Estimates from a network trained on simulations (not calculations).

| Crystal | Space group | Case | Functional | Remark | Trap level E<sub>t</sub> − E<sub>v</sub> (0/-) [eV] |
|---|---|---|---|---|---|
| ordered CdSe<sub>0.25</sub>S<sub>0.75</sub> | R3m | H interstitial defect (H<sub>i</sub>) | ML-DD-RSH-CAM | further charges may be stable | 2.35 |